Machine-learning estimates for known or invented materials (not first-principles results).

When the ZnCdS (Zn content 56.25%)/AlAs heterojunction, (110) orientation, at the in-plane lattice constant of GaAs is calculated with ML-HSE06+SOC (remark: this method failed a lab check), the conduction band step from the first layer to the second layer is 0.5 eV.
We ran ML-DFT-r2SCAN on hexagonal Co$_{6}$ScP$_{4}$ in P$\bar{6}$m2, #187 and found that its formation energy from the elements is -0.7 eV atom⁻¹.
When Pr8HfZr3P12 in Amm2 is calculated with ML-DFT-r2SCAN (remark: 4f levels left out), the predicted bandgap is 0.0 eV.
We ran ML-DFT-r2SCAN on a-B$_{29}$Ti$_{25}$W$_{46}$ (remark: a learned potential made the glass) and found that its formation energy is -0.1 eV atom⁻¹.